formula	symmetry	method	highest spin moment in any atom-centred sphere [μ_B]
Rb$_2$MgRePtF$_{14}$	R$\bar{3}$	ML-DFT-r2SCAN	0.7
Co3CuGa4	P4/mmm	ML-DFT-r2SCAN	0.9
Mn2Rh3Ag	Cmmm	ML-DFT-r2SCAN	3.8
IrO(SO4)	Pnma	ML-r2SCAN+U	0.3
U$_2$Fe$_2$Cd	P4/mbm	ML-DFT-r2SCAN	2.2
Sr3Mn2FeAg9	Pm-3m	ML-DFT-r2SCAN	4.0
CoOF	Pmn2$_1$	ML-r2SCAN+U	2.8
MnFeWGe	Imm2	ML-DFT-r2SCAN	2.6
Ti$_3$NiIr$_4$	I4/mmm	ML-DFT-r2SCAN	0.7
VYIrO$_6$	P$\bar{3}$1c	ML-DFT-r2SCAN	0.6
Cu$_2$NiGaS$_4$	I$\bar{4}$2m	ML-DFT-r2SCAN	1.2
Sc2NpN4	Pbam	ML-DFT-r2SCAN	0.9
CsRb$_3$GdY$_3$Cl$_{24}$	Pmn2$_1$	ML-r2SCAN+U+rVV10	6.9
ZnCoS$_3$O$_8$	C2	ML-r2SCAN+U	2.6
Mg$_2$Co$_5$ZrB$_2$	P4/mbm	ML-DFT-r2SCAN	0.7
MgFeTa$_4$O$_{12}$	Cmmm	ML-r2SCAN+U	3.5